Machine-learning estimates, not calculations

At the ML-predicted HSE level, Cr migration by the interstitial mechanism in HfO2 (space group P21/c) (monoclinic, charge +2) shows a migration barrier of 2.92 eV.

At the estimated r²SCAN level, Be<sub>i</sub> diffusion in diamond-cubic elemental silicon (neutral) shows a migration barrier of 0.64 eV.

According to surrogate r²SCAN, Ca migration by the vacancy mechanism in ZrO2 (space group P21/c) (monoclinic, on Zr's site, paired with a vacancy of Zr, charge -6) has a migration barrier of 2.52 eV.

At the ML-estimated HSE level, vacancy-mediated carbon diffusion on the tellurium sublattice in zinc-blende cadmium(II) telluride (-2 charge state) shows a migration barrier of 1.91 eV.

At the surrogate r²SCAN level, Nb migration by the vacancy mechanism in In2O3 (space group Ia-3) (bixbyite, on In's site, paired with a vacancy of In, charge -1) shows a migration barrier of 3.1 eV.

According to surrogate HSE, As migration by the vacancy mechanism in SiC (space group P63mc) (4H, on C's site, paired with a vacancy of C, charge -1) has a migration barrier of 3.87 eV.

According to surrogate r²SCAN, vacancy-mediated chlorine diffusion on the oxygen sublattice in corundum aluminium oxide (-1 charge state) has a migration barrier of 5.36 eV.

According to ML-r²SCAN, Y<sub>i</sub> diffusion in zinc-blende ZnTe (+1 charge state) has a migration barrier of 1.22 eV.